Task: estimate the ML-DFT-r2SCAN result for N₂O₃ (Pm).
Answer: formation enthalpy -0.07 eV atom⁻¹

Q: What does ML-r²SCAN+rVV10 give for amorphous Ti₀.₆₆Si₀.₁₉Ge₀.₁₁La₀.₀₄O₁.₉₈ (remark: a learned potential made the glass)?
A: The energy of formation is -3.07 eV atom⁻¹.

Q: What does ML-r²SCAN+rVV10 with HSE06 band edges give for 1L antimonene/Sc (101̄0) (remark: this method failed a lab check)?
A: The n-type Schottky barrier height is 1.27 eV.

Q: What does ML-r²SCAN+rVV10 with HSE06 band edges give for 1L ZrSe₂/CuZn (110) (remark: this method failed a lab check)?
A: The n-type Schottky barrier height is 0.24 eV.

Q: What does ML-r²SCAN+rVV10 give for a (0001) slab of RbVWMoSe₆ (P6̄)?
A: The ionization potential (IP) is 2.34 eV.

Q: What does ML-r²SCAN+rVV10 give for orthorhombic GdAlO₃ (110)/hexagonal AlN (101̄0) (remark: this method failed a lab check)?
A: The work of interfacial separation is 2.40 J m-2.

Task: estimate the ML-r²SCAN+rVV10 result for the Cu (111)/Sn-terminated CaSnO₃ (010) interface (remark: this method failed a lab check).
Answer: work of separation (WoS) 1.64 J m-2

Task: estimate the ML-DFT-r2SCAN result for Y₂InGaAg₃Sb₃ (Ibam).
Answer: plasma energy 3.10 eV